Estimates, from a fitted model

# ML-estimated bulk modulus K [GPa]; ML-estimated elastic modulus [GPa]; ML-estimated Debye temperature [K]; ML-estimated highest phonon frequency ω_max [wavenumbers]
Gd7Ru3 59 64 190 174
Sb2N (P63/mmc) 51 74 240 447
SrYO2I 56 73 260 580
Eu3Zn2Fe2S11 58 60 270 392
NiO2 75 136 470 653
Nb3.6Ge0.4 180 176 310 248
Sr0.08Ta0.92C0.964 (Fm-3m) 309 481 570 660
I5Ta 11.2 18.3 99 214
Ba3Hf2O7 138 184 420 632
SrSc2 31.4 40.0 240 193
C2In 86 113 310 1485
Co4Si2H2O9 101 118 490 2134
CoSeSb 112 181 370 287
CeTlTe2 31.5 44.5 150 137
Mg0.11Fe0.89O 160 150 480 566
Nd0.98Dy0.02S 85 108 270 262
Ho2Co2Al 90 106 280 318
PrGeS 80 113 310 285
Sr(HS)2 20.8 26.7 240 3087
Ga0.736Al0.064Co6.32W0.88 208 250 430 289
AlB 137 209 740 809
LaRu4Bi12 79 83 170 188
K2Ca(TiO3)2 84 120 470 822
HfTa2 147 117 190 180
Dy4Al2O9 137 181 460 824
ZrCo2S4 76 108 360 384
V1.16Nb0.84Al20.2 92 129 440 385
Ba9V2Fe3As3O26 93 107 360 883
SrReN 101 130 280 734
Sc0.66Zr0.34F3.3 (Pm-3m) 66 113 450 627
Li2NdO3 96 131 470 637
Au0.43Pt0.57Te2 55 70 190 169